Machine-learning estimates, not calculations

formula & functional & remark & ideal work of separation [J/m2] \\
\hline
trigonal GeO$_{2}$(10$\bar{1}$1) with an YNi$_{2}$(110) overlayer & estimated r2SCAN+rVV10 & this method failed a lab check: work of separation & 3.43 \\
Y$_{5}$Ge$_{3}$(10$\bar{1}$0) with a TbHg(100) overlayer & estimated r2SCAN+rVV10 & - & 2.44 \\
Pd(111) on top of Y-terminated aluminium diboride-structured YB$_{2}$(0001) & estimated r2SCAN+rVV10 & this method has passed no lab check, and failed one on pairs that react & 4.4 \\
GeSe(100) with a monoclinic Al$_{2}$O$_{3}$(100) overlayer & estimated r2SCAN+rVV10 & - & 0.41 \\
Pd$_{3}$Sn(100) with a W$_{2}$B(211) overlayer & estimated r2SCAN+rVV10 & - & 4.33 \\
CsICl$_{2}$(10$\bar{1}$1) with an α-W(110) overlayer & estimated r2SCAN+rVV10 & this method failed a lab check: work of separation & 1.98 \\
Ag(001) on top of cubic perovskite-structured KTaO$_{3}$(110) & estimated r2SCAN+rVV10 & this method failed a lab check: a work of adhesion's change between two substrates & 0.7 \\
InP(111)A with a Sb(0001) overlayer & estimated r2SCAN+rVV10 & this method failed a lab check: work of separation & 0.54 \\
GaSb(110) with a Pd$_{3}$B(001) overlayer & estimated r2SCAN+rVV10 & this method failed a lab check: work of separation & 1.89 \\
CuAu(110) with a PdGa(111) overlayer & estimated r2SCAN+rVV10 & - & 2.7 \\
BaS(100) with a NdCd(111) overlayer & estimated r2SCAN+rVV10 & this method failed a lab check: work of separation & 0.91 \\
CaZn$_{2}$P$_{2}$(10$\bar{1}$1) with a RuAl(110) overlayer & estimated r2SCAN+rVV10 & this method failed a lab check: work of separation & 1.9 \\
MgTe(10$\bar{1}$0) with a Si(100) overlayer & estimated r2SCAN+rVV10 & - & 0.94 \\
SrAgP(10$\bar{1}$0) with a ThS$_{2}$(100) overlayer & estimated r2SCAN+rVV10 & - & 1.23 \\
Ni(001) on ZrC(110) (rock salt structure) & estimated r2SCAN+rVV10 & this method has passed no lab check, and failed one on pairs that react & 4.62 \\
Al(110) with a NdSb(100) overlayer & estimated r2SCAN+rVV10 & - & 1.09 \\
TmAu(110) with a SrNb$_{4}$O$_{6}$(001) overlayer & estimated r2SCAN+rVV10 & - & 1.79 \\
LaTaO$_{4}$(100) with a rhombohedral MoS$_{2}$(0001) overlayer & estimated r2SCAN+rVV10 & - & 0.47 \\
Ama2 Sr2SnS4(010) on Pnma Sr3SiO(001) & estimated r2SCAN+rVV10 & - & 1.57 \\
CuBS$_{2}$(110) with a HfSiS(001) overlayer & estimated r2SCAN+rVV10 & this method failed a lab check: work of separation & 0.34 \\
BiOCl(001) with a SrNbO$_{3}$(100) overlayer & estimated r2SCAN+rVV10 & this method failed a lab check: work of separation & 0.79 \\
Im-3m W(110) on Im-3m Li(111) & estimated r2SCAN+rVV10 & - & 2.51 \\
Rh(110) with a ZrIr$_{3}$(110) overlayer & estimated r2SCAN+rVV10 & - & 6.32 \\
R-3c AlF3(11-20) on R-3m RbPrSe2(10-11) & estimated r2SCAN+rVV10 & - & 0.5 \\
SrPo(100) with a BAs(110) overlayer & estimated r2SCAN+rVV10 & - & 0.53 \\
Li$_{3}$As(0001) with a LaCu$_{2}$(0001) overlayer & estimated r2SCAN+rVV10 & this method failed a lab check: work of separation & 1.46 \\
Ca$_{3}$SiO(001) with a K$_{2}$Se(110) overlayer & estimated r2SCAN+rVV10 & - & 0.63 \\
CoAl(110) on top of orthorhombic perovskite-structured CaZrO$_{3}$(001) & estimated r2SCAN+rVV10 & this method failed a lab check: a work of adhesion's change between two substrates & 1.39 \\
TaAs(001) with a Nb$_{3}$B$_{4}$(001) overlayer & estimated r2SCAN+rVV10 & - & 4.27 \\
P63/mmc PtSn(10-11) on Pm-3m CsBr(110) & estimated r2SCAN+rVV10 & this method failed a lab check: work of separation & 0.59 \\
YCuO$_{2}$(11$\bar{2}$2) with a NdSe(100) overlayer & estimated r2SCAN+rVV10 & this method failed a lab check: work of separation & 1.36 \\
La$_{2}$Zr$_{2}$O$_{7}$(110) with a NiSb$_{2}$(010) overlayer & estimated r2SCAN+rVV10 & this method failed a lab check: work of separation & 0.72 \\